Estimates, from a fitted model

For each compound: ML-estimated room-temperature thermal conductivity [W/(m K)]; ML-estimated linear expansion coefficient [10⁻⁶/K]; ML-estimated enthalpy of formation [eV/atom]
Ca₁.₀₀₈Mg₀.₉₈₄Fe₀.₀₀₅Mn₀.₀₀₀₇Ti₀.₀₀₂₃C₂O₆ = 5.8, 13.1, -2.4
PrAs₂Au (P4/nmm, tetragonal) = 11.9, 14.7, -0.9
CsY₅O₈ = 2.69, 10.3, -3.7
LiDy(WO₄)₂ = 2.74, 9.9, -2.7
Li₃Sc(SH)₆ = 2.20, 20.7, -0.9
Cu₂TcBr₄Cl₄ = 0.94, 25.2, -0.64
NaBiSeO = 0.92, 21.1, -1.1
Zn0.1848Cd0.6552Be0.04Mg0.12Se = 1.96, 5.7, -0.8
Na₂NiAs₂ = 2.02, 27.0, -0.44
Sr(NaS)₂ = 4.66, 22.9, -1.8
In3AsSe3 = 1.50, 9.1, -0.57
Hf₆MnBi₂ = 7.4, 9.6, -0.34
S₂O = 3.87, 26.9, -0.54
ZnSrSn₂As₄ (I4̄2m, tetragonal) = 1.30, 11.8, -0.43
Ba₀.₄₈Sr₀.₅₂F₂ = 3.55, 20.2, -4.2
CaAg₄SO₆ = 0.89, 16.3, -1.3